Neural-network predictions for possibly hypothetical materials (not calculations)

Calculations on the junction between Ba0.5Sr0.5Hf0.25Ge0.75O3 and SrSnO3 (substrate: CaHfO3(001)) with an ML model of a dielectric-dependent hybrid with spin–orbit coupling (remark: this method failed a lab check) yield a hole barrier from the first layer into the second of 0.75 eV.
Calculations on the junction between PbZr0.25Ti0.75O3 and Ba0.5Ca0.5Hf0.75Ti0.25O3 (substrate: SrHf0.75Sn0.25O3(001)) with an ML model of a dielectric-dependent hybrid with spin–orbit coupling (remark: this method failed a lab check) yield a hole barrier from the first layer into the second of 1.23 eV.